Machine-learning estimates, not calculations

Formula & Space group & Case & Theory & Remark & Result \\
\hline
monoclinic HfO2 & P21/c & Y on Hf's site next to interstitial Ni & ML-HSE06 & shallow levels aren't counted & transition level ε(2+/+) measured from the VBM 1.31 eV \\
cubic indium oxide & - & Ca–N complex (Ca_In–N_O) & estimated HSE06 & - & complex binding energy for neutral pair from neutral constituents (positive means attraction) 1.44 eV \\
quartz (silica) & P3221, #154 & O–Si complex (O_i–Si_i) & ML-predicted HSE06 & - & complex binding energy for neutral pair from neutral constituents (positive means attraction) 5.36 eV \\
wurtzite aluminum nitride & P63mc, #186 & C–Sn complex (C_N–Sn_Al) & estimated HSE06 & - & complex binding energy for (C_N–Sn_Al)^{4+} formed from C_N^{3+} + Sn_Al^{+} (positive means attraction) -0.3 eV \\
4H-silicon carbide & P63mc, #186 & C–Co complex (C_i–Co_i) & ML-HSE06 & - & complex binding energy for (C_i–Co_i)^{0} formed from C_i^{0} + Co_i^{0} (positive means attraction) 2.3 eV \\
hexagonal gallium nitride & - & Ga–N complex (Ga_N–N_i) & ML-predicted HSE06 & - & complex binding energy for EF = Ev + Eg/2 (positive means attraction) 2.33 eV \\
θ-alumina & C2/m, #12 & N–Sn complex (N_O–Sn_Al) & ML-HSE06 & shallow levels aren't counted & transition level ε(2+/+) measured from the VBM 0.49 eV \\
diamond cubic silicon & - & Pt–Mn complex (Pt_Si–Mn_i) & ML-predicted HSE06 & shallow levels aren't counted & transition level ε(0/-) measured down from the CBM 0.19 eV \\